# Values estimated by a neural network for possibly hypothetical materials

Calculations on K2Be3S4 (Ibam) with ML-HSE06 yield a birefringence Δn of 0.076.

With ML-r2SCAN, we obtain for TiSiPbO5 (Ia-3d) a birefringence Δn of 0.020.

Calculations on PdSiO4 (I4_1md) with ML-HSE06 yield a birefringence Δn of 0.256.

With ML-HSE06, we obtain for Mg3Ga2HgS7 (I222) a birefringence Δn of 0.060.

With ML-r2SCAN+U and HSE06, we obtain for NiCoV2O7 (C2) a birefringence Δn of 0.079.

With ML-r2SCAN+U and PBEsol+U, we obtain for K4NiF6 (R-3c) a birefringence Δn of 0.008.

With ML-HSE06, we obtain for NaAg3S2 (P-3m1) a birefringence Δn of 0.279.

Calculations on Ca2VO4 (Pmc2_1) with ML-HSE06 yield a birefringence Δn of 0.082.

Calculations on Gd2HfO5 (P2_1/c) with ML-HSE06 yield a birefringence Δn of 0.047.

Calculations on YInTe3 (Ama2) with ML-r2SCAN and r2SCAN+rVV10 yield a birefringence Δn of 0.428.

With ML-r2SCAN+U and HSE06, we obtain for ZnFeHf(PO4)3 (R3c) a birefringence Δn of 0.010.

With ML-HSE06, we obtain for AgZn2BO4 (Pbca) a birefringence Δn of 0.039.

Calculations on Sr2TiSbSO9 (P21) with ML-r2SCAN yield a birefringence Δn of 0.154.

Calculations on TiO(SeO3) (P2_1/m) with ML-r2SCAN, of the electrons alone, at long wavelengths yield a birefringence Δn of 0.297.

With ML-r2SCAN, of the electrons alone, at long wavelengths, we obtain for KNa2VO4 (Pna2_1) a birefringence Δn of 0.012.

Calculations on Sr2(CN2)F2 (P-3m1) with ML-HSE06 yield a birefringence Δn of 0.219.

With ML-HSE06, we obtain for BiInO3 (Pna21) a birefringence Δn of 0.074.

Calculations on Na2Li4Lu3Ag3F18 (P-1) with ML-HSE06, of the electrons alone, at long wavelengths yield a birefringence Δn of 0.019.

With ML-r2SCAN and r2SCAN+rVV10, we obtain for H2PSe2 (C2/m) a birefringence Δn of 0.722.

Calculations on Mg3Te2Se (Cmc2_1) with ML-r2SCAN and r2SCAN+rVV10 yield a birefringence Δn of 0.014.

With ML-r2SCAN, we obtain for Fr7NbAgH7Se7F6 (P-1) a birefringence Δn of 0.214.

With ML-r2SCAN, we obtain for Sr3Sn2O7 (I4/mmm) a birefringence Δn of 0.010.

With ML-HSE06, we obtain for Lu5As2O10Cl (C2/m) a birefringence Δn of 0.091.

With ML-HSE06, we obtain for Rb3In2Br9 (P63/mmc) a birefringence Δn of 0.017.

With ML-HSE06, we obtain for Sr2LaSbO6 (I4_1md) a birefringence Δn of 0.022.

Calculations on Cs3B6H12S4Br (P6_3mc) with ML-r2SCAN yield a birefringence Δn of 0.008.

With ML-r2SCAN+U and HSE06, we obtain for VZrO(ClO4)2 (P4/ncc) a birefringence Δn of 0.076.

With ML-HSE06, we obtain for Li8Y3VIn3NiO16 (C2) a birefringence Δn of 0.104.

With ML-HSE06, we obtain for MgCoF5 (C2/c) a birefringence Δn of 0.076.

With ML-r2SCAN+U and HSE06, we obtain for ZnCrTi(PO4)3 (P21/m) a birefringence Δn of 0.049.

With ML-r2SCAN+U and HSE06, we obtain for TiV2OsO6 (R3) a birefringence Δn of 0.096.